According to ML-r2SCAN+rVV10, niobium carbide (001) covered by rhodium(001) has an interlayer distance at the interface of 1.8 Å.